compound; space group; theory; density of states at the Fermi level [per eV per atom]
tetragonal KRhSn₅; P4/mmm; ML-r²SCAN; 0.288
cubic BeCo₂Te₄; Fd3̄m; ML-r2SCAN+rVV10; 0.179
trigonal CuGaSi₂; P3m1; ML-r²SCAN; 0.159
tetragonal La₅ZnCu₂; I4/mcm; ML-r²SCAN; 0.99
orthorhombic Co₂GeSi; Pmn2₁; ML-r²SCAN; 0.288
Ca3ZrAl7Cu2Ir4; I4mm; ML-r²SCAN; 0.493
tetragonal Hf₂Zr₃₆TaCu₉; I4̄m2; ML-r²SCAN; 1.01
hexagonal ZrLa₅Ge₃; P6₃/mcm; ML-r²SCAN; 0.75
monoclinic Ba₅Rh₂; C2/c; ML-r²SCAN; 0.657
monoclinic Sr₃PdIn; C2/m; ML-r²SCAN; 0.526
Co2ZnAl; P4/mmm; ML-r²SCAN; 0.434
orthorhombic ZrCuSnIr₂; Ibam; ML-r²SCAN; 0.447
La3Cu2Ag; P4/mmm; ML-r²SCAN; 0.76
tetragonal Ca₇Mg₂Ru₄Rh₉; P4/nmm; ML-r²SCAN; 0.575
HoZr3Al10Au; R3; ML-r²SCAN; 0.307
monoclinic Ti₃CSe₃; P2₁/m; ML-r²SCAN; 0.289
monoclinic Sr₈Cd₂In; C2/m; ML-r²SCAN; 0.672
tetragonal La₂SrB₁₈; P4/mmm; ML-r²SCAN; 0.080
tetragonal ZrAg₅Al₂; I4/mmm; ML-r²SCAN; 0.330
orthorhombic Y₂NiSi; Immm; ML-r²SCAN; 0.542
cubic Cu₆Zn₃In; Fm3̄m; ML-r²SCAN; 0.245
tetragonal Y₄SiSe₃; I4/mmm; ML-r²SCAN; 0.336
orthorhombic YPd₃Pt; Cmcm; ML-r²SCAN; 0.504
monoclinic Zr₂Ti₃Sn₄; P2₁/c; ML-r²SCAN; 0.643